Estimated by a model fitted to DFT

crystal & space group & system & method & result \\
\hline
3C-SiC & F-43m & As on Si's site next to I on Si's site & estimated hybrid DFT (HSE06) & pairing energy for As_Si⁺ + I_Si³⁺ ⇌ (As_Si–I_Si)⁴⁺ (positive means attraction) -1.45 eV \\
CuAu-I ordered In₀.₅Ga₀.₅As & - & La–Li defect pair (LaGa–LiGa), an ordered alloy & surrogate hybrid DFT (HSE06) & pairing energy for n-type limit, E_F = E_c (positive means attraction) 0.08 eV \\
zinc-blende InP & F-43m & B on In's site next to a vacancy of P & ML-predicted hybrid DFT (HSE06) & pairing energy for B_In⁰ + V_P⁰ ⇌ (B_In–V_P)⁰ (positive means attraction) 0.25 eV \\
bixbyite In2O3 & Ia-3 & Sb on In's site next to interstitial F & estimated hybrid DFT (HSE06) & pairing energy for neutral pair from neutral constituents (positive means attraction) 2.46 eV \\
monoclinic HfO₂ & #14 & Mo incorporated on the Hf sublattice next to the vanadium interstitial & ML-estimated hybrid DFT (HSE06) & pairing energy for Mo_Hf⁻ + vanadiumᵢ⁰ ⇌ (Mo_Hf–vanadiumᵢ)⁻ (positive means attraction) 1.01 eV \\
zinc-blende ZnS & - & vacancy–C defect pair (V_S–Cᵢ) & estimated hybrid DFT (HSE06) & pairing energy for neutral pair from neutral constituents (positive means attraction) 2.2 eV \\
baddeleyite (ZrO₂) & - & C–H defect pair (Cᵢ–Hᵢ) & estimated hybrid DFT (HSE06) & pairing energy for neutral pair from neutral constituents (positive means attraction) 2.52 eV \\
cuprite (Cu₂O) & - & N–Zr defect pair (NO–ZrCu) & ML-hybrid DFT (HSE06) & pairing energy for N_O⁰ + Zr_Cu⁺ ⇌ (N_O–Zr_Cu)⁺ (positive means attraction) 0.46 eV \\
B4 ZnO & - & Al–Mn defect pair (AlZn–MnZn) & surrogate hybrid DFT (HSE06) & pairing energy for p-type limit, E_F = E_v (positive means attraction) -0.65 eV \\
diamond cubic Si & Fd-3m & Al on Si's site next to a vacancy of Si & estimated hybrid DFT (HSE06) & pairing energy for Al_Si⁻ + V_Si²⁺ ⇌ (Al_Si–V_Si)⁺ (positive means attraction) 1.73 eV \\
zinc-blende GaP & F-43m & In on Ga's site next to Se on P's site & ML-estimated hybrid DFT (HSE06) & pairing energy for n-type limit, E_F = E_c (positive means attraction) 0.03 eV \\
diamond-cubic Ge & - & C–Se defect pair (CGe–SeGe) & surrogate hybrid DFT (HSE06) & pairing energy for C_Ge⁰ + Se_Ge²⁺ + e⁻ ⇌ (C_Ge–Se_Ge)⁺ (positive means attraction) 0.19 eV \\
2H-MoS₂ & #194 & Hf–H defect pair (Hf_Mo–Hᵢ) & ML-predicted hybrid DFT (HSE06) & pairing energy for Hf_Mo²⁻ + Hᵢ⁺ ⇌ (Hf_Mo–Hᵢ)⁻ (positive means attraction) 1.2 eV \\
sinoite (Si₂N₂O) & - & S–vacancy defect pair (SO–VO) & ML-predicted hybrid DFT (HSE06) & pairing energy for E_F = E_v + E_g/2 (positive means attraction) 0.25 eV \\
beta-Ga2O3 & C2/m & N on O's site next to interstitial O & estimated hybrid DFT (HSE06) & pairing energy for E_F = E_v + E_g/2 (positive means attraction) 0.78 eV \\
2H-WSe₂ & - & Zr–O defect pair (Zr_W–Oᵢ) & ML-estimated hybrid DFT (HSE06) & pairing energy for Zr_W⁰ + Oᵢ⁰ ⇌ (Zr_W–Oᵢ)⁰ (positive means attraction) 0.65 eV \\
θ-Al₂O₃ & #12 & Ag–Hf defect pair (AgAl–HfAl) & estimated hybrid DFT (HSE06) & pairing energy for Ag_Al⁻ + Hf_Al⁺ ⇌ (Ag_Al–Hf_Al)⁰ (positive means attraction) 0.71 eV \\
anatase TiO₂ & #141 & In–Y defect pair (InTi–YTi) & surrogate hybrid DFT (HSE06) & pairing energy for neutral pair from neutral constituents (positive means attraction) 0.43 eV \\
beta-Si₃N₄ & - & La–Cr defect pair (La_Si–Crᵢ) & ML-hybrid DFT (HSE06) & pairing energy for p-type limit, E_F = E_v (positive means attraction) 0.99 eV \\
zinc-blende GaAs & #216 & P–Zn defect pair (PAs–ZnGa) & estimated hybrid DFT (HSE06) & pairing energy for P_As⁰ + Zn_Ga⁻ ⇌ (P_As–Zn_Ga)⁻ (positive means attraction) 0.06 eV \\
wurtzite GaN & P63mc & Ca on Ga's site next to interstitial Cr & surrogate hybrid DFT (HSE06) & pairing energy for Ca_Ga⁻ + Crᵢ³⁺ ⇌ (Ca_Ga–Crᵢ)²⁺ (positive means attraction) 2.02 eV \\
alpha-quartz SiO₂ & - & Hf–Cr defect pair (Hf_Si–Crᵢ) & surrogate hybrid DFT (HSE06) & pairing energy for neutral pair from neutral constituents (positive means attraction) 0.61 eV \\
InGaZnO4 & P2/m & La on In's site next to Y on In's site, an ordered alloy & ML-hybrid DFT (HSE06) & pairing energy for p-type limit, E_F = E_v (positive means attraction) 0.09 eV \\
fluorite CaF₂ & - & Sr–Ta defect pair (SrCa–TaCa) & surrogate hybrid DFT (HSE06) & pairing energy for neutral pair from neutral constituents (positive means attraction) 0.22 eV \\